Estimated by a model fitted to DFT

[surrogate r2SCAN+rVV10] YB12(110)/Pd(111) interface: work of separation W_sep = 4.03 J/m2
[surrogate r2SCAN+rVV10] I4/mmm TaNi2(001) on Pnma Nb2C(011): work of separation W_sep = 3.86 J/m2
[surrogate r2SCAN+rVV10] Sn(110)/CuInSe2(110) interface (remark: this method failed a lab check: work of separation): work of separation W_sep = 0.67 J/m2
[surrogate r2SCAN+rVV10] NbIr3(111)/SrAg5(11-21) interface: work of separation W_sep = 2.77 J/m2
[surrogate r2SCAN+rVV10] SnO2(110)/LiBr(110) interface: work of separation W_sep = 0.86 J/m2
[surrogate r2SCAN+rVV10] Zn2PN3(100)/Ca2Al2O5(010) interface: work of separation W_sep = 1.38 J/m2
[surrogate r2SCAN+rVV10] Bi4Se3(0001)/B(10-11) interface (remark: this method failed a lab check: work of separation): work of separation W_sep = 2.11 J/m2
[surrogate r2SCAN+rVV10] LaH2(111)/V3Ge(111) interface: work of separation W_sep = 2.55 J/m2
[surrogate r2SCAN+rVV10] Cu(111)/SiC(110) (F-43m) interface (remark: this method failed a lab check: work of separation): work of separation W_sep = 2.87 J/m2
[surrogate r2SCAN+rVV10] V2AlC(0001)/MoP(10-11) interface: work of separation W_sep = 5.06 J/m2
[surrogate r2SCAN+rVV10] Pm-3m Ti3InN(100) on P6/mmm YCo5(0001): work of separation W_sep = 4.06 J/m2
[surrogate r2SCAN+rVV10] Cu(110)/Cr3C2(101) interface: work of separation W_sep = 3.27 J/m2